Estimated by a model fitted to DFT

GaSe(0001) (P6_3/mmc) covered by cubic LaTe(100) / ML-estimated r2SCAN+rVV10 (remark: this method failed a lab check: work of separation) / work of separation: 0.48 J/m²
orthorhombic LaFeO3(110) covered by rhombohedral ZnSnF6(01-12) / ML-estimated r2SCAN+rVV10 / work of separation: 1.08 J/m²
F-43m LiZnN(110) on Fm-3m GeTe(110) / ML-estimated r2SCAN+rVV10 / work of separation: 1 J/m²
monoclinic Ba3P14(010) covered by orthorhombic NiSi(001) / ML-estimated r2SCAN+rVV10 (remark: this method failed a lab check: work of separation) / work of separation: 1.1 J/m²
tetragonal HfSiS(001) covered by cubic TiIr3(100) / ML-estimated r2SCAN+rVV10 / work of separation: 2.45 J/m²
monoclinic MgV2O6(001) covered by orthorhombic Mo2C(010) / ML-estimated r2SCAN+rVV10 (remark: this method failed a lab check: work of separation) / work of separation: 1.98 J/m²
antiperovskite K3AuO(110) covered by B2 TiTc(100) / ML-estimated r2SCAN+rVV10 (remark: this method failed a lab check: work of separation) / work of separation: 1.43 J/m²
P63/mmc Er(0001) on P6/mmm SrAg5(11-21) / ML-estimated r2SCAN+rVV10 / work of separation: 2.29 J/m²
1T-PtTe2(0001) covered by hexagonal Mg(10-11) / ML-estimated r2SCAN+rVV10 / work of separation: 0.93 J/m²
P4/mmm MnPt(110) on P63mc MoN(10-11) / ML-estimated r2SCAN+rVV10 / work of separation: 3.08 J/m²
C2/m NbSb2(10-1) on Fm-3m MgS(100) / ML-estimated r2SCAN+rVV10 (remark: this method failed a lab check: work of separation) / work of separation: 0.3 J/m²
monoclinic Lu2SiO5(20-1) covered by hexagonal ZrB2(10-11) / ML-estimated r2SCAN+rVV10 (remark: this method failed a lab check: work of separation) / work of separation: 1.39 J/m²
hexagonal Nb3Te4(10-10) covered by B2 TbMg(110) / ML-estimated r2SCAN+rVV10 / work of separation: 1.88 J/m²
Pnma LaInO3(100) on Pnma CaSnO3(100) / ML-estimated r2SCAN+rVV10 / work of separation: 3.1 J/m²
Ta(110)/Sn-terminated SrSnO3(010) (orthorhombic perovskite structure) interface / ML-estimated r2SCAN+rVV10 (remark: this method failed a lab check: a work of adhesion's change between two substrates) / work of separation: 3.89 J/m²
Cmcm Zr3AlN(001) on Immm Nb3B4(101) / ML-estimated r2SCAN+rVV10 / work of separation: 3.69 J/m²
hexagonal FeSn(20-21) covered by L12 HfIr3(110) / ML-estimated r2SCAN+rVV10 / work of separation: 3.52 J/m²
cubic NaF(100) covered by Chevrel-phase Mo3Te4(10-11) / ML-estimated r2SCAN+rVV10 (remark: this method failed a lab check: work of separation) / work of separation: 0.32 J/m²
rutile IrO2(100) covered by B2 YAg(110) / ML-estimated r2SCAN+rVV10 / work of separation: 4.51 J/m²
cubic ZnSe(100) covered by fcc Pd(100) / ML-estimated r2SCAN+rVV10 (remark: this method failed a lab check: work of separation) / work of separation: 2.18 J/m²
cubic SrHg(110) covered by hexagonal Re(0001) / ML-estimated r2SCAN+rVV10 / work of separation: 2.34 J/m²
Cmcm HfSi2(010) on P4/mmm MnPd(110) / ML-estimated r2SCAN+rVV10 / work of separation: 3.47 J/m²
Pm-3m TmAu(110) on Pnma NiSi(001) / ML-estimated r2SCAN+rVV10 / work of separation: 2.97 J/m²
Fm-3m NbN(100) on P42/mnm MgF2(100) / ML-estimated r2SCAN+rVV10 (remark: this method failed a lab check: work of separation) / work of separation: 1 J/m²